FeOsO4 (I41md); ML-HSE06; high-frequency relative permittivity: 9
TmTiO3Cl (C2/m); ML-HSE06; high-frequency relative permittivity: 4.0